Every entry in this file is a machine-learned estimate of what the listed functional would return, not a calculated or measured result. Some random noise has been added.

Turning to one Hf atom in place of a host Si atom as a nearest neighbour of Sr at a site normally held by Si in SiGe, the estimated HSE06 defect binding energy (pair and separate parts all uncharged, positive means bound) amounts to 1.19 eV.
Within the estimated r2SCAN+rVV10 approximation, the interfacial work of separation (both surfaces relaxed, impurity retained by the one that binds it more strongly) for a film of Au(111) on rutile-type SnO2(110) with Mn at 12.8 atoms per nm² at the interface (remark: this method failed a lab check: a work of adhesion's change between two substrates) takes the value 2.8 J/m².
Within estimated HSE06, the neutral binding energy (referenced to the two isolated neutral defects, positive if pairing is favoured) for Cd occupying one Y site and substitutional In on the Y site in adjacent positions in the Y2O3 (Ia-3) lattice comes to about 0.4 eV.
Using estimated HSE06, we find that the neutral-pair binding energy (positive when the pair is more stable than its separate neutral parts) for a pair of adjacent defects in orthorhombic Si2N2O comprising the O_i defect and the N monovacancy is 7.45 eV.
Estimated HSE06 puts the binding energy (drop in energy from two distant neutral defects to one neutral pair) for substitutional F on the O site and a single P atom replacing O in adjacent positions in the wurtzite ZnO lattice at about 1.5 eV.
Method: estimated HSE06; property: neutral complex binding energy; structure: substitutional Bi on the In site adjacent to one H atom in an interstitial position in InP; value: 0.8 eV.
If you need the dopant segregation energy (best interface site relative to the semiconductor interior, negative if the interface is preferred) for a single Mg atom replacing Si at the SiGe(110) face beneath a layer of Y3Si5 (remark: an idealized interface), estimated r2SCAN gives -1.7 eV.
